Predictions of a model fitted to DFT for real and hypothetical materials.

Formula  Symmetry  Case  Functional  Remark  Result
Dy4Ti7Ge4PtO30  P3  Dy and Ge on each other's sites, charge: 0  ML-r2SCAN meta-GGA  -  close anti-site pair energy 2.69 eV
ScRu$_2$Si  Fm$\bar{3}$m, #225  -  ML-r2SCAN meta-GGA  -  estimated energy gap 0.00 eV
(11$\bar{2}$0) SiNF surface  R3m, #160  -  ML-r²SCAN+rVV10  -  ionization potential 8.06 eV
a-Si$_{0.94}$In$_{0.06}$O$_{1.199}$N$_{0.514}$  -  -  ML-HSE06 hybrid DFT  a learned potential made the glass  estimated gap with tail states 4.17 eV
Co$_6$CrO$_7$  P4$_2$/mmc, #131  -  ML-r²SCAN+U  -  G-modulus 45.4 GPa
Fm-3m GeTe(111) on P-31m InSiTe3(0001)  -  -  ML-r²SCAN+rVV10 with HSE06 band edges  -  VBM of GeTe relative to InSiTe$_3$ 0.94 eV
Ba3GaAs3  P21/c  -  ML-r²SCAN+rVV10  -  G-modulus 19.7 GPa
(10$\bar{1}$0) LaAu$_3$ surface  P6$_3$/mmc, #194  -  ML-DFT (PBEsol)  -  work function φ 4.36 eV
La$_4$PdTe$_3$  Pmn2$_1$, #31  -  ML-DFT (PBEsol)  -  G-modulus 22.7 GPa
KTaO3/BaSnO3 on KTa0.25Nb0.75O3(001)  -  -  an ML model of a dielectric-dependent hybrid + spin-orbit coupling  this method failed a lab check  VBM of KTaO$_3$ relative to BaSnO$_3$ 0.30 eV
monolayer MoSSe (S side down) on Cu3Au(111)  -  -  ML-r²SCAN+rVV10  -  unrelaxed work of adhesion 0.85 J/m^2
Ti$_4$Nb$_3$V$_4$IrO$_{24}$  C2/m, #12  -  ML-r2SCAN meta-GGA  -  high-frequency dielectric constant 7.80
WGe$_2$/ZnS(001) stack  -  -  ML-r2SCAN meta-GGA  -  interface energy E$_{int}$ 1.41 J/m^2
(001) MnTe$_2$O$_5$ surface  C2/c, #15  from the bulk band edges  ML-r²SCAN+U  -  ionization potential 4.98 eV
monolayer PdS$_2$ contacted by Ca$_2$N  -  -  ML-r²SCAN+rVV10 with HSE06 band edges  this method failed a lab check  n-SBH 0.69 eV
GeAsS  Pnna, #52  phosphorus-on-sulfur substitution  ML-HSE06 hybrid DFT  further charges may be stable  (−1/0) level relative to the valence band maximum 1.28 eV